ML-DFT (r2SCAN) gives lithium carbide (LiC₆) in P6̄m2 an E_form of 0.00 eV/atom.
ML-r2SCAN+rVV10 predicts that SrLiP2Au in I4/mmm has an E_form of -0.82 eV/atom.
ML-r2SCAN+rVV10 gives barium calcium aluminum arsenide (BaCa₂Al₂As₄) in C2/m an E_form of -1.12 eV/atom.
ML-r2SCAN+rVV10 gives Fr2AgPS4 in Pbcm an E_form of -0.91 eV/atom.
ML-DFT (r2SCAN) predicts that Sc2CuS in R-3m has an E_form of -1.09 eV/atom.
ML-DFT (r2SCAN) gives V3Cr3GaCu in Pm-3 an E_form of -0.01 eV/atom.
ML-r2SCANh gives Bi8Ga16MoS31 in P1 an E_form of -0.67 eV/atom.
ML-r2SCAN+rVV10 gives Mn5Sn2SeI6Br9 in Pmm2 an E_form of -0.91 eV/atom.
ML-DFT (r2SCAN) predicts that Li₁₈ScHf₃Ti₅N₁₇ in P1 has an E_form of -1.25 eV/atom.
ML-r2SCAN+U predicts that Fe₂TcP₂PdO₁₀ in Cmc2₁ has an E_form of -1.89 eV/atom.
ML-DFT (r2SCAN) predicts that ordered CaTi₄As₀.₅P₁.₅Ru in R3̄m has an E_form of -0.90 eV/atom.
ML-DFT (r2SCAN) predicts that the Ni-Ag-Au compound Ni₆AgAu₅ in P2/m has an E_form of 0.11 eV/atom.
ML-DFT (r2SCAN) gives beta-Gd₂B₄O₉ an E_form of -3.09 eV/atom.
ML-r2SCAN+D4 gives ZnMo₆S₁₄Cl₁₀ in R3m an E_form of -0.92 eV/atom.
ML-DFT (r2SCAN) predicts that strontium yttrium rhodium oxide (Sr₂YRhO₆) in Fm3̄m has an E_form of -2.54 eV/atom.
ML-DFT (r2SCAN) predicts that Sr₂B₂Sb₂S₅O₅ in C2/m has an E_form of -1.81 eV/atom.